Output of a DFT surrogate for real and hypothetical materials.

[ML-r²SCAN] orthorhombic Ba2AuP [#63]: isochoric specific heat at 298 K = 0.19 J/(g K)
[ML-r2SCAN+U+rVV10] triclinic Mn2Te2O7F2 [#2]: isochoric specific heat at 298 K = 0.48 J/(g K)
[ML-r²SCAN] tetragonal Sr4P2O [#139]: isochoric specific heat at 298 K = 0.38 J/(g K)
[ML-r2SCAN+rVV10] monoclinic MoCuSe4 [#12]: isochoric specific heat at 298 K = 0.30 J/(g K)
[ML-r2SCAN+rVV10] trigonal Zr(HAsO3)2 [#147]: isochoric specific heat at 298 K = 0.54 J/(g K)
[ML-r²SCAN] Y3ONSe2 [C2/m]: isochoric specific heat at 298 K = 0.34 J/(g K)
[ML-r²SCAN] cubic Mo3Mn2Si [#227]: isochoric specific heat at 298 K = 0.32 J/(g K)
[ML-r2SCAN+U+rVV10] triclinic V2Si2O7F2 [#2]: isochoric specific heat at 298 K = 0.70 J/(g K)
[ML-r²SCAN] Sr2CaPtBr6 [P21/c]: isochoric specific heat at 298 K = 0.28 J/(g K)
[ML-r²SCAN] A15 Nb3Sb: isochoric specific heat at 298 K = 0.24 J/(g K)
[ML-r2SCAN+rVV10] monoclinic Y4N2O3 [#12]: isochoric specific heat at 298 K = 0.42 J/(g K)
[ML-r2SCAN+U] trigonal Li3La3TiV2Mo9O31 [#156]: isochoric specific heat at 298 K = 0.46 J/(g K)